{"formula": "HgBr2", "sg": "P42/mnm", "xc": "ML-HSE06", "estimated electronic band gap [eV]": 2.30}